Estimates, from a fitted model

Table. ML-estimated elastic constant c13 [GPa].
P0.6Ti0.4: 68
CrCO3: 90
FeSi(OH)6: 39
NaPrSe2: 22
HoPr: 21
Ni0.95Co0.05Cr2O4: 160
BaEuC2O6: 45
niobium oxytrifluoride: 25
TlZnNO5: 39
Ni2Rb3F7: 35
TeSe2: 23
ErAgTe2: 40
SrBrCl: 23
Pt0.99Pd0.068Rh0.012Se2: 35
NiZn2Pb2F14: 33
Zr0.93Ce0.07O2: 75
Sr0.97Cr0.03O: 48
NiH2: 120
Cs2Na2Zr2GeS8: 18
Ce2ReO5 [I4/m]: 100
Ba0.98Mg0.01Ca0.01W0.7Mo0.3O3: 110
Cu0.15Cr0.1Bi1.9Se3: 23
Mn0.21Sn3.79: 30
Zr2Nb: 80